These calculated values have been blurred a little, so none is exact

o-HfO2 (Pca21, #29), Zr substitutional on Hf neighboring an O self-interstitial
functional: approximate HSE06
binding energy for (Zr_Hf–O_i)[2-] formed from Zr_Hf[0] + O_i[2-] (> 0 is attractive): -0.55 eV